Neural-network predictions for possibly hypothetical materials:

crystal  symmetry  method  result
Ac₂AgPo₃PO₁₁  P3m1  ML-r²SCAN  high-frequency dielectric constant ε_∞ (r2SCAN) 4.69
lanthanum bromide LaBr₂  P6₃/mmc  ML-HSE06  electronic part of the relative permittivity (ε_el) 5.75
Hf₂Si₄O₇(AsO₄)₄  P-1  ML-HSE06  electronic part of the relative permittivity (ε_el) 2.63
calcium vanadium nitride Ca₃VN₃  Cmcm  ML-r²SCAN  electronic part of the relative permittivity (ε_el) 7.23
yttrium aluminum selenide YAlSe₃  R3m  ML-r²SCAN  high-frequency dielectric constant ε_∞ (r2SCAN) 6.02
strontium bismuth titanium oxide SrBi₂TiO₆  R3  ML-r²SCAN  electronic part of the relative permittivity (ε_el) 5.48
SrAlGeO₄F  C2/c  ML-r2SCANh  electronic part of the relative permittivity (ε_el) 2.91
K2Ca2Be3F12  P213  ML-r²SCAN  high-frequency dielectric constant ε_∞ (r2SCAN) 1.91
FeH₃C₄PO₄  Cc  ML-r²SCAN  high-frequency dielectric constant ε_∞ (r2SCAN) 2.89
GeSb₂O₇  C2/m  ML-r²SCAN  high-frequency dielectric constant ε_∞ (r2SCAN) 4.06
Y₂ScO₃(OH)Se  R-3m  ML-r²SCAN  electronic part of the relative permittivity (ε_el) 4.97
Ag2Pd(SeO4)2  P-1  ML-r²SCAN  electronic part of the relative permittivity (ε_el) 4.05
Zn3Mn2TiN6  P31m  ML-r2SCANh  electronic part of the relative permittivity (ε_el) 10.5
Tl₅MnZrTaO₅F₆  P4/nmm  ML-PBEsol+U  electronic part of the relative permittivity (ε_el) 4.73
calcium scandium tantalum oxide CaScTaO₅  C2/c  ML-r2SCAN+U and HSE06  electronic part of the relative permittivity (ε_el) 3.70
copper tin telluride Cu₂SnTe₃  Cc  ML-r2SCAN and r2SCAN+rVV10  electronic part of the relative permittivity (ε_el) 18.6